Surrogate-model predictions for known or invented materials

According to ML-DFT (r2SCAN), amorphous SiO2/HfO2 with an oxide layer of 50% C and 50% Ta (remark: a learned potential made the glass; this method failed a lab check; the HfO2 is largely crystalline) has a threshold voltage shift of -0.405 V.